ML estimates for known or invented materials (not calculations):

Mg3Cd2Se5 (Ccce) by ML-HSE06 with spin-orbit coupling where it matters, averaged at 300 K, over all directions => mean hole mass in HSE06 0.90 mₑ